ML-r2SCAN+rVV10 predicts that TaSi2 (10−11) covered by Os (0001) (remark: this method failed a lab check) has a work of separation of 4.49 J/m².
ML-r2SCAN+rVV10 gives amorphous Ga92Nb4La4 oxide (remark: a learned potential made the glass) a density of 5.27 g/cm³.
ML-r2SCAN+rVV10 gives the (011) surface of Ra2P2S6 (P-1) a surface energy of 0.32 J/m2.
ML-RPBE gives Al3NbGe2P3(010) surface (P21/m, monoclinic) an adsorption energy of H by RPBE of -0.25 eV.
ML-r2SCAN+rVV10 gives amorphous Si–C (9 at.% Si and 91 at.% C, ρ = 3.318 g/cm³) (remark: a learned potential made the glass) a Young's modulus of 640 GPa.
ML-r2SCAN with HSE06 band edges gives I at the Te position (I_{Te}) in CuSrTeF (P4/nmm, tetragonal) (in the growth regime where the defect forms most readily) (remark: further charges may be stable) a formation energy with Fermi level in mid gap of 1.84 eV.
ML-r2SCAN+rVV10 gives amorphous Bi0.86Ge0.03S0.11 (remark: a learned potential made the glass) a density of 7.32 g/cm³.
ML-DFT-r2SCAN gives AgPd2Y3 (P4/mmm, tetragonal) a plasma frequency of 5.43 eV.
ML-DFT-HSE06 predicts that GaGeP6Se6 (P32) has an estimated band gap of 1.33 eV.
ML-DFT-r2SCAN predicts that the a-SiO2/a-HfO2 interface with SmO_x interlayer (remark: a learned potential made the glass; this method failed a lab check; the HfO2 is largely crystalline) has a threshold shift of -0.492 V.
ML-DFT-r2SCAN gives Gd6Ca4O12S (I-43m, cubic) a mean lattice thermal conductivity with one isotope of each element at 300 K by the Boltzmann equation in r2SCAN of 3.4 W/(m K).
ML-DFT-r2SCAN gives Pd5Ge (Cmmm, orthorhombic) a bulk modulus of 179 GPa.
ML-r2SCAN+rVV10 gives amorphous In76Ga9Sn8Zn7 oxide (remark: a learned potential made the glass) a density of 6.69 g/cm³.
ML-DFT-r2SCAN predicts that Zr4VZn3 (P4/mmm) has an estimated band gap of 0.00 eV.
an ML model of a learned potential predicts that amorphous Ga0.05Ge0.06Si0.03Se0.13S0.73 has a density of 2.44 g/cm³.
ML-r2SCAN+U gives W4NiCa2O10F2 (P-1, triclinic) (300 K) an isotopically pure lattice thermal conductivity of 4.9 W/(m K).
ML-r2SCAN+D4 predicts that the (001) surface of AlBiSe3 (C2/m) has a surface energy of 0.12 J/m2.
ML-r2SCAN+rVV10 with HSE06 band edges gives hexagonal WN (10-12)/cubic LiCl (100) (remark: this method failed a lab check) an electron barrier of 3.15 eV.
ML-HSE06 + spin-orbit coupling predicts that the ZnSTe (Te content 37.5%)/HgMgS (Hg content 31.25%) interface, coherently strained to (001)-oriented Si (remark: this method failed a lab check) has an electron barrier from the first layer into the second of -0.67 eV.
ML-DFT-r2SCAN gives amorphous Si0.83Y0.17O1.92 (remark: a learned potential made the glass) a static dielectric constant of 5.61.
ML-r2SCAN with HSE06 band edges predicts that Al on Zn's site in Li3Zn2SbO6 (C2/m) (remark: further charges may be stable) has a transition level above valence band (0/-1) of 4.24 eV.
ML-DFT-PBEsol predicts that Nb5C2(100) surface (C2/c, monoclinic) has a surface energy of 2.89 J/m2.
ML-DFT-r2SCAN predicts that the (101) surface of Au7Hf (I4/mmm) has a work function of 4.95 eV.
ML-r2SCAN+rVV10 with HSE06 band edges predicts that the TiO2 (100) (P42/mnm)/rhombohedral RbLuSe2 (0001) heterojunction, coincidence cell 2 has a valence offset (film less substrate) of -2.83 eV.
ML-r2SCAN with HSE06 band edges predicts that the V5Si3/AlN (000-1) contact (remark: this method failed a lab check) has an electron barrier of 2.56 eV.
ML-r2SCAN+rVV10 with HSE06 band edges gives monolayer InSe on Ag(110) (remark: this method failed a lab check) an electron barrier of 0.10 eV.
ML-DFT-HSE06 predicts that TiCa3O5(100) surface (P4/mmm, tetragonal) (from the bulk band edges) has an ionization energy of 4.71 eV.
ML-DFT-HSE06 predicts that Ru at the Ge position (Ru_{Ge}) in cadmium germanium phosphide (CdGeP2) (I-42d, tetragonal) (remark: further charges may be stable) has a transition level above valence band (0/-1) of 1.14 eV.
ML-DFT-r2SCAN gives Pt2Sn3Sr3O12 (Pmma, orthorhombic) (remark: without LO-TO splitting) a top optical phonon of 719 cm-1.
ML-r2SCAN on a learned potential's paths predicts that Ag migration by the interstitial mechanism in Ag3Au13 (Amm2) (path: the easiest) has a migration barrier of 0.24 eV.
ML-HSE06 + spin-orbit coupling predicts that the InGaAs (In content 68.75%)/AlAs interface, coherently strained to (001)-oriented InP (remark: this method failed a lab check) has an electron barrier from the first layer into the second of 0.72 eV.
ML-DFT-r2SCAN predicts that PdCoO2 on c-BN(001) has an interface energy of -1.91 J/m².